Approximate values from a learned model for real and hypothetical materials

ML-r²SCAN+rVV10 run on interface between CuAu(101) and Re-terminated ReB2(0001) (rhenium diboride structure) (remark: this method failed a lab check) finished: work of separation = 3.6 J/m²
ML-r²SCAN+rVV10 run on interface between Cu(001) and HfSi2(101) (C49 structure) (remark: this method failed a lab check) finished: work of separation = 3.1 J/m²
ML-r²SCAN+rVV10 run on interface between Cu3Au(111) and ZrC(001) (rock salt structure) (remark: this method failed a lab check) finished: work of separation = 2.3 J/m²
ML-r²SCAN+rVV10 run on interface between Cu(001) and MgF2(100) (rutile structure) (remark: this method failed a lab check) finished: work of separation = 0.4 J/m²
ML-r²SCAN+rVV10 run on interface between CuZn(110) and WC-terminated W2C(110) (ζ-Fe2N structure) (remark: this method failed a lab check) finished: work of separation = 3.3 J/m²
ML-r²SCAN+rVV10 run on TiN(001) on Ta2B(101) (CuAl2 structure) (remark: this method failed a lab check) finished: work of separation = 3.0 J/m²
ML-r²SCAN+rVV10 run on interface between CuAu(101) and BP(110) (zinc blende structure) (remark: this method failed a lab check) finished: work of separation = 2.0 J/m²
ML-r²SCAN+rVV10 run on interface between Re(0001) and NiGe(011) (MnP structure) (remark: this method failed a lab check) finished: work of separation = 3.3 J/m²
ML-r²SCAN+rVV10 run on interface between Cu3Au(111) and Mo2C(101) (ζ-Fe2N structure) (remark: this method failed a lab check) finished: work of separation = 3.1 J/m²
ML-r²SCAN+rVV10 run on interface between Mo(110) and W2B(101) (CuAl2 structure) (remark: this method failed a lab check) finished: work of separation = 5.4 J/m²
ML-r²SCAN+rVV10 run on interface between Ag(001) and Sc-terminated ScB2(11−21) (aluminium diboride structure) (remark: this method failed a lab check) finished: work of separation = 1.9 J/m²
ML-r²SCAN+rVV10 run on interface between Mg(0001) and SiC(110) (zinc blende structure) (remark: this method failed a lab check) finished: work of separation = 2.2 J/m²
ML-r²SCAN+rVV10 run on interface between Os(0001) and Al-terminated Ti2AlC(0001) (211 MAX structure) (remark: this method failed a lab check) finished: work of separation = 4.7 J/m²
ML-r²SCAN+rVV10 run on interface between Zn(0001) and N-terminated Ta2N(−12−11) (ε-Fe2N structure) (remark: this method failed a lab check) finished: work of separation = 2.1 J/m²
ML-r²SCAN+rVV10 run on interface between Li(110) and YB-terminated YB2(11−21) (aluminium diboride structure) (remark: this method failed a lab check) finished: work of separation = 1.9 J/m²
ML-r²SCAN+rVV10 run on interface between Mo(110) and Ni2B(112) (CuAl2 structure) (remark: this method failed a lab check) finished: work of separation = 4.8 J/m²
ML-r²SCAN+rVV10 run on interface between Ir(001) and TiAl-terminated Ti3AlC(001) (antiperovskite structure) (remark: this method failed a lab check) finished: work of separation = 5.4 J/m²
ML-r²SCAN+rVV10 run on interface between Au(001) and TiO2-terminated SrTiO3(001) (cubic perovskite structure) (remark: this method failed a lab check) finished: work of separation = 0.9 J/m²
ML-r²SCAN+rVV10 run on Cu(111) on S-ended Ti2SC(0001) (211 MAX structure) (remark: this method failed a lab check) finished: work of separation = 1.9 J/m²
ML-r²SCAN+rVV10 run on interface between Ag(001) and CaCO3(10−14) (calcite structure) (remark: this method failed a lab check) finished: work of separation = 0.5 J/m²
ML-r²SCAN+rVV10 run on interface between Sb(0001) and MoO3(100) (molybdite structure) (remark: this method failed a lab check) finished: work of separation = 0.4 J/m²
ML-r²SCAN+rVV10 run on interface between Cu3Au(111) and RuB2(110) (ruthenium diboride structure) (remark: this method failed a lab check) finished: work of separation = 3.2 J/m²
ML-r²SCAN+rVV10 run on interface between Ir(001) and Ru-terminated RuSi(111) (caesium chloride structure) (remark: this method failed a lab check) finished: work of separation = 4.7 J/m²
ML-r²SCAN+rVV10 run on interface between Ga(010) and WSi2(101) (molybdenum disilicide structure) (remark: this method failed a lab check) finished: work of separation = 2.3 J/m²
ML-r²SCAN+rVV10 run on interface between CoAl(110) and LaPO4(010) (monazite structure) (remark: this method failed a lab check) finished: work of separation = 0.6 J/m²
ML-r²SCAN+rVV10 run on Ag(001) on BaF2(110) (fluorite structure) (remark: this method failed a lab check) finished: work of separation = 0.4 J/m²
ML-r²SCAN+rVV10 run on interface between Hf(0001) and Na2O(110) (antifluorite structure) (remark: this method failed a lab check) finished: work of separation = 2.0 J/m²
ML-r²SCAN+rVV10 run on interface between Tl(0001) and SrHfO3(001) (orthorhombic perovskite structure) (remark: this method failed a lab check) finished: work of separation = 0.6 J/m²
ML-r²SCAN+rVV10 run on interface between CuZn(110) and SiO2(100) (rutile structure) (remark: this method failed a lab check) finished: work of separation = 0.3 J/m²
ML-r²SCAN+rVV10 run on interface between Ga(010) and Y2Si2O7(110) (thortveitite structure) (remark: this method failed a lab check) finished: work of separation = 0.7 J/m²
ML-r²SCAN+rVV10 run on In(101) on C(111) (diamond structure) (remark: this method failed a lab check) finished: work of separation = 0.6 J/m²
ML-r²SCAN+rVV10 run on interface between Na(110) and MoO2(100) (tugarinovite structure) (remark: this method failed a lab check) finished: work of separation = 1.4 J/m²